# Approximate values from a learned model for materials that may not exist (not simulated directly)

With ML-DFT-r2SCAN, we obtain for Mg2Zn2MoWO10 (C2) (at 300 K) an isotope-pure lattice thermal conductivity (LTC) of 2.88 W/m·K.
Calculations on RbMnF3 (Pm-3m) (at 300 K) with ML-r²SCAN+U yield an isotope-pure lattice thermal conductivity (LTC) of 2.91 W/m·K.
Calculations on lorenzenite (Na2Ti2Si2O9) (temperature: 300) with ML-DFT-r2SCAN yield a directionally averaged lattice thermal conductivity κ_l at 300 K for a monoisotopic composition (Peierls–Boltzmann equation, r2SCAN) of 3.01 W/m·K.
With ML-DFT-r2SCAN, we obtain for monoclinic AlIn4GaO8F2 (No. 9) (at 300 K) an isotope-pure lattice thermal conductivity (LTC) of 5.8 W/m·K.
With ML-DFT-r2SCAN, we obtain for monoclinic Tl2Ag2MnO6 (No. 6) (at 300 K) an isotope-pure lattice thermal conductivity (LTC) of 2.95 W/m·K.
With ML-r²SCAN+U, we obtain for orthorhombic MgV3FeSn2O13 (No. 74) (at 300 K) an isotope-pure lattice thermal conductivity (LTC) of 5.8 W/m·K.
Calculations on orthorhombic Bi(TeO3)Cl (No. 62) with ML-DFT-r2SCAN yield a directionally averaged lattice thermal conductivity κ_l at 300 K for a monoisotopic composition (Peierls–Boltzmann equation, r2SCAN) of 1.04 W/m·K.
Calculations on CuB2C8N8 (C2/m) (at 300 K) with ML-DFT-r2SCAN yield an isotope-pure lattice thermal conductivity (LTC) of 2.12 W/m·K.
Calculations on Ba2Ra2Sr14Hf7O35 (P1) (temperature: 300) with ML-DFT-r2SCAN yield a directionally averaged lattice thermal conductivity κ_l at 300 K for a monoisotopic composition (Peierls–Boltzmann equation, r2SCAN) of 1.66 W/m·K.
Calculations on tetragonal Mg2SnSiAs4 (No. 82) with ML-DFT-r2SCAN yield a directionally averaged lattice thermal conductivity κ_l at 300 K for a monoisotopic composition (Peierls–Boltzmann equation, r2SCAN) of 14.1 W/m·K.
Calculations on orthorhombic BaMgOSe (No. 63) (at 300 K) with ML-DFT-r2SCAN yield an isotope-pure lattice thermal conductivity (LTC) of 3.20 W/m·K.
Calculations on KLuTe2 (R-3m) with ML-DFT-r2SCAN yield a directionally averaged lattice thermal conductivity κ_l at 300 K for a monoisotopic composition (Peierls–Boltzmann equation, r2SCAN) of 2.89 W/m·K.
Calculations on rhombohedral sodium metaborate (No. 167) (at 300 K) with ML-DFT-r2SCAN yield an isotope-pure lattice thermal conductivity (LTC) of 1.35 W/m·K.
Calculations on tetragonal Ag2Cu2ThSiO4(AsO4)2 (No. 142) (temperature: 300) with ML-DFT-r2SCAN yield a directionally averaged lattice thermal conductivity κ_l at 300 K for a monoisotopic composition (Peierls–Boltzmann equation, r2SCAN) of 1.33 W/m·K.
Calculations on GeSi11C12 (P31m) with ML-DFT-r2SCAN yield a directionally averaged lattice thermal conductivity κ_l at 300 K for a monoisotopic composition (Peierls–Boltzmann equation, r2SCAN) of 279 W/m·K.
With ML-r²SCAN+rVV10, we obtain for orthorhombic K2Ag2TiS4 (No. 30) (at 300 K) an isotope-pure lattice thermal conductivity (LTC) of 0.43 W/m·K.
Calculations on orthorhombic CdAlSbTe (No. 31) with ML-r²SCAN+rVV10 yield a directionally averaged lattice thermal conductivity κ_l at 300 K for a monoisotopic composition (Peierls–Boltzmann equation, r2SCAN) of 5.9 W/m·K.
Calculations on monoclinic CaZn15Sn3S19 (No. 13) (temperature: 300) with ML-DFT-r2SCAN yield a directionally averaged lattice thermal conductivity κ_l at 300 K for a monoisotopic composition (Peierls–Boltzmann equation, r2SCAN) of 1.83 W/m·K.
Calculations on orthorhombic Sb2Te5 (No. 36) (temperature: 300) with ML-r²SCAN+rVV10 yield a directionally averaged lattice thermal conductivity κ_l at 300 K for a monoisotopic composition (Peierls–Boltzmann equation, r2SCAN) of 0.67 W/m·K.
Calculations on hexagonal ordered Ba0.25Sr0.75S (No. 194) (at 300 K) with ML-r²SCAN+rVV10 yield an isotope-pure lattice thermal conductivity (LTC) of 5.4 W/m·K.
With ML-r²SCAN+rVV10, we obtain for ZnGaAlTe4 (I-4) (at 300 K) an isotope-pure lattice thermal conductivity (LTC) of 6.3 W/m·K.
With ML-DFT-r2SCAN, we obtain for rhombohedral ordered Mo0.5W0.5O3 (No. 148) (at 300 K) an isotope-pure lattice thermal conductivity (LTC) of 6.5 W/m·K.
Calculations on tetragonal BeGa2GeP4 (No. 121) with ML-r²SCAN+rVV10 yield a directionally averaged lattice thermal conductivity κ_l at 300 K for a monoisotopic composition (Peierls–Boltzmann equation, r2SCAN) of 62 W/m·K.
Calculations on triclinic CsKLaNb5O15 (No. 2) with ML-DFT-r2SCAN yield a directionally averaged lattice thermal conductivity κ_l at 300 K for a monoisotopic composition (Peierls–Boltzmann equation, r2SCAN) of 1.89 W/m·K.